# A fitted model's guesses for possibly hypothetical materials

| formula | space group | theory | shear modulus μ [GPa] |
|---|---|---|---|
| Pd12Au6Sn | R-3 | ML-r²SCAN | 39.0 |